These calculated values have been blurred a little, so none is exact

| Crystal | Symmetry | System | Functional | Remark | Result |
|---|---|---|---|---|---|
| 4H-SiC | P63mc | As on Si's site next to Cl on C's site | approximate HSE06 | - | binding energy of the complex (As_Si[+] + Cl_C[0] ⇌ (As_Si-Cl_C)[+], positive if bound) 1.5 eV |
| cadmium telluride | F-43m | diffusion of the P_Te-v_Te complex, zinc-blende, +1 charge state | approximate HSE06 | - | barrier to long-range migration in three dimensions 1.77 eV |
| monoclinic zirconium oxide | - | Ge–Sc defect pair (GeZr–ScZr) | approximate HSE06 | - | binding energy of the complex (Ge_Zr[0] + Sc_Zr[-] ⇌ (Ge_Zr-Sc_Zr)[-], positive if bound) -0.1 eV |
| diamond-cubic Ge | Fd-3m | N on Ge's site next to a vacancy of Ge | approximate HSE06 | - | ε(-/2-) − E_v 0.37 eV |
| c-boron nitride | - | O–Si defect pair (ON–SiB) | approximate HSE06 | - | ε(2+/0) − E_v 4.01 eV |
| θ-aluminium oxide | C2/m | Si–vacancy defect pair (SiAl–VAl) | approximate HSE06 | the host may rearrange around Si_Al–v_Al(0) | binding energy of the complex (Si_Al[+] + v_Al[-] ⇌ (Si_Al-v_Al)[0], positive if bound) 0 eV |
| hafnium dioxide | Pca2₁ | Sc–Ti defect pair (ScHf–TiHf) | approximate HSE06 | some electrons of Sc_Hf–Ti_Hf(-6) may be the host's own; Sc_Hf–Ti_Hf(-6) may not be converged | ε(3-/6-) − E_v 5.82 eV |
| silicon | Fd-3m | interstitial Hf (Hfᵢ) diffusion, diamond-cubic, neutral, unpaired electrons: 2 | approximate r2SCAN | If the spin changes on the way, to 0 unpaired electrons, the barrier in HSE06 could be as low as 2.17 eV | barrier to long-range migration in three dimensions 2.68 eV |
| wurtzite gallium(III) nitride | - | Ca–Zn defect pair (CaGa–ZnGa) | approximate HSE06 | the host may rearrange around Ca_Ga–Zn_Ga(+1) | E_c − ε(+/-) 3.18 eV |
| rhombohedral lanthanum aluminum oxide | R-3c | N–H defect pair (N_O–Hᵢ) | approximate HSE06 | - | binding energy of the complex (N_O[4+] + Hᵢ[+] ⇌ (N_O-Hᵢ)[5+], positive if bound) -0.29 eV |
| beta-Ga2O3 | C2/m | Al on Ga's site next to Li on Ga's site | approximate HSE06 | - | binding energy of the complex (Fermi energy at mid-gap, positive if bound) -0.04 eV |
| HZO | Pc | missing Hf atom (VHf), an ordered alloy | approximate HSE06 | the host may rearrange around v_Hf(-1); v_Hf can rearrange into a lower defect | ε(-/2-) − E_v 2.11 eV |